crystal & theory & remark & static dielectric constant \\
\hline
melt-quenched amorphous In$_{0.67}$Al$_{0.17}$La$_{0.16}$O$_{1.5}$ & ML-r2SCAN & a learned potential made the glass & 17 \\
melt-quenched amorphous silicon zirconium oxynitride (Zr/(Si+Zr) = 0.12, N/(N+O) = 0.28) & ML-r2SCAN & a learned potential made the glass & 6.3 \\